A machine-learned model estimated all of the following values to approximate the stated functional; they are not calculations or measurements. Some random noise has been added.

Next is Se on a host lattice site sitting between the PtTe2 film and the Si(110) surface (remark: an idealized interface), where ML-estimated r2SCAN puts the dopant segregation energy (positive if the dopant prefers the semiconductor interior to every interface site) at -1.76 eV.
Here the binding energy Eb (energy released on pairing) for neutral defects for a pair made of O-site Se and Hf-site Cd in o-hafnium oxide (#29) is given by ML-estimated HSE06 as 1.2 eV.
The impurity-modified work of separation that ML-estimated r2SCAN+rVV10 assigns to the interface between CoAl(110) and Mo-terminated Mo3Si(001) (A15 structure) containing 3.5 atoms/nm² of Cl (remark: this method has passed no lab check, and failed one on pairs that react) is 1.5 J/m².
In this work, the complex binding energy (positive = bound) for neutral pair from neutral constituents for a cadmium-on-boron substitution adjacent to the titanium interstitial (Cd<sub>B</sub>–Ti<sub>i</sub>) in cubic boron arsenide at the ML-estimated HSE06 level is about 1.89 eV.
In this work, the work of separation for a film of Ce(001) on Ta2C(01-11) (anti-CdI2 structure) with 4.8e14 Mn atoms per square centimetre at the interface (remark: not checked against measurements) at the ML-estimated r2SCAN level is 3.2 J/m².
The short answer is that the ML-estimated HSE06 attachment energy (one extra neutral interstitial joining a neutral cluster, positive if bound) for the Al_i defect added to a dopant-vacancy complex of composition S3V in diamond-cubic Ge (Fd-3m) is 3.3 eV.
